Surrogate-model predictions

{"compound": "Y(0001) on top of BN(110) (zinc blende structure)", "method": "ML-r2SCAN+rVV10", "remark": "this method failed its lab check", "interfacial work of separation [J/m²]": 2.1}
{"compound": "Pm-3m MgPd(100) on Fm-3m GdSb(100)", "method": "ML-r2SCAN+rVV10", "interfacial work of separation [J/m²]": 2.58}
{"compound": "Ti(0001) with a NbPd3(001) overlayer", "method": "ML-r2SCAN+rVV10", "interfacial work of separation [J/m²]": 4.98}
{"compound": "Pb(111) on GaN(10−10) (wurtzite structure)", "method": "ML-r2SCAN+rVV10", "remark": "this method failed its lab check", "interfacial work of separation [J/m²]": 0.95}
{"compound": "Au(001) on Li2CO3(001) (zabuyelite structure)", "method": "ML-r2SCAN+rVV10", "remark": "this method failed a lab check: a work of adhesion's change between two substrates", "interfacial work of separation [J/m²]": 0.45}
{"compound": "P21/m TaS3(10-2) on Pbam Ca2SnO4(111)", "method": "ML-r2SCAN+rVV10", "remark": "this method failed a lab check: work of separation", "interfacial work of separation [J/m²]": 0.57}
{"compound": "P-3m1 CaZn2P2(0001) on I-42d SiO2(110)", "method": "ML-r2SCAN+rVV10", "interfacial work of separation [J/m²]": 1.11}
{"compound": "P213 RhSi(110) on P-62m Pt2Ge(10-10)", "method": "ML-r2SCAN+rVV10", "interfacial work of separation [J/m²]": 3.11}
{"compound": "HfB2(0001) with a ZrRh3(110) overlayer", "method": "ML-r2SCAN+rVV10", "interfacial work of separation [J/m²]": 6.1}
{"compound": "Ba(110) on top of HfN(001) (rock salt type)", "method": "ML-r2SCAN+rVV10", "remark": "this method has passed no lab check, and failed one on pairs that react", "interfacial work of separation [J/m²]": 1.05}
{"compound": "CaHI(001) with a Ni3Sn4(20-1) overlayer", "method": "ML-r2SCAN+rVV10", "remark": "this method failed a lab check: work of separation", "interfacial work of separation [J/m²]": 0.28}
{"compound": "Fdd2 PdF4(100) on R3m MoS2(0001)", "method": "ML-r2SCAN+rVV10", "interfacial work of separation [J/m²]": 0.71}
{"compound": "Ibam Ti6Ge5(010) on P63/mmc Tl(0001)", "method": "ML-r2SCAN+rVV10", "interfacial work of separation [J/m²]": 1.4}
{"compound": "CuInS2(101) with a Si(100) overlayer", "method": "ML-r2SCAN+rVV10", "interfacial work of separation [J/m²]": 1.55}
{"compound": "ZnAl2O4(111) with a Sn(100) overlayer", "method": "ML-r2SCAN+rVV10", "remark": "this method failed a lab check: work of separation", "interfacial work of separation [J/m²]": 1.96}
{"compound": "DyH2(110) with a ZrN(100) overlayer", "method": "ML-r2SCAN+rVV10", "interfacial work of separation [J/m²]": 1.5}
{"compound": "Ca(001) on top of Na2O(110) (antifluorite type)", "method": "ML-r2SCAN+rVV10", "remark": "this method failed a lab check: a work of adhesion's change between two substrates", "interfacial work of separation [J/m²]": 1.01}
{"compound": "R-3m PdCoO2(0001) on Fddd TiGe2(111)", "method": "ML-r2SCAN+rVV10", "interfacial work of separation [J/m²]": 4.02}
{"compound": "Zn(0001) on Ca-ended CaTiO3(010) (orthorhombic perovskite structure)", "method": "ML-r2SCAN+rVV10", "remark": "this method failed a lab check: a work of adhesion's change between two substrates", "interfacial work of separation [J/m²]": 0.75}
{"compound": "MnPt(101) with a Ta2N(11-2-1) overlayer", "method": "ML-r2SCAN+rVV10", "interfacial work of separation [J/m²]": 3.71}
{"compound": "Pm-3m ScAl3(110) on P6/mmm YB2(10-11)", "method": "ML-r2SCAN+rVV10", "interfacial work of separation [J/m²]": 2.34}
{"compound": "t-ZrO2(100) with a Nb5N6(0001) overlayer", "method": "ML-r2SCAN+rVV10", "remark": "this method failed a lab check: work of separation", "interfacial work of separation [J/m²]": 2.08}
{"compound": "NaF(100) with a Nb3Pt(100) overlayer", "method": "ML-r2SCAN+rVV10", "remark": "this method failed a lab check: work of separation", "interfacial work of separation [J/m²]": 0.76}
{"compound": "MgTe(10-10) with a Bi(01-12) overlayer", "method": "ML-r2SCAN+rVV10", "remark": "this method failed a lab check: work of separation", "interfacial work of separation [J/m²]": 0.36}